# Values estimated by a neural network for real and hypothetical materials (not simulated directly)

AgCu2 in Pnnm, no. 58
functional: ML-r2SCAN meta-GGA
predicted band gap: 0.00 eV

film of HfOs on Ga2AsP (001)
functional: ML-r2SCAN with HSE06 band edges
remark: this method failed a lab check
electron barrier: 0.88 eV

body-centered cubic molybdenum (111)/tetragonal lead titanate (100) Schottky contact
functional: ML-r2SCAN+rVV10 with HSE06 band edges
remark: this method failed a lab check
electron barrier: 0.42 eV

film of platinum silicide on 3C-SiC (110)
functional: ML-r2SCAN with HSE06 band edges
remark: this method failed a lab check
electron barrier: 0.65 eV

junction between β-Ga1.25Al0.75O3 and β-AlGaO3, strained to β-Al0.75In0.25GaO3 (001)
functional: an ML model of a dielectric-dependent hybrid + spin-orbit coupling
remark: this method failed a lab check
electron barrier from the first layer into the second: 0.27 eV

Ca3Si2As4 in C2/c, no. 15, 300 K
functional: ML-r2SCAN meta-GGA
isotopically pure lattice thermal conductivity: 4.2 W/(m K)

a-Si0.5Al0.41Sc0.09O1.75
functional: ML-r2SCAN meta-GGA
remark: a learned potential made the glass
formation energy: -3.05 eV/atom

UNpY2Na4Te8 in P2/m, no. 10
functional: ML-HSE06 hybrid DFT
predicted band gap: 1.03 eV

BSiSe(01-15) in R-3m, no. 166
functional: ML-r2SCAN+D4
ionization energy: 5.25 eV

film of Y3Au2 on silicon (001)
functional: ML-r2SCAN with HSE06 band edges
remark: this method failed a lab check
electron barrier: 0.13 eV

W2Sc5C7 in C2/m, no. 12
functional: ML-r2SCAN meta-GGA
phonon-limited resistivity at 300 K: 61 μΩ cm

amorphous zirconia/largely disordered BeTa interface, with 7 interfacial O atoms per nm²
functional: ML-r2SCAN meta-GGA
remark: a learned potential made the glass
unrelaxed work of separation: 2.96 J/m²

strontium (111)/aluminum fluoride (11−20)
functional: ML-r2SCAN+rVV10
remark: this method failed a lab check
work of separation: 0.99 J/m²

amorphous Si79H21 at 3.125 g/cm³
functional: ML-r2SCAN+rVV10
remark: a learned potential made the glass
formation energy: 0.30 eV/atom

CaV2P2O8 in C2/c, no. 15, Va_V migration, ion charge: 1, path: the easiest
functional: ML-r2SCAN+U on a learned potential's paths
migration barrier: 1.86 eV

TlNb4Se8F3 in R3m, no. 160
functional: ML-vdW-DF3-opt2
predicted band gap: 0.00 eV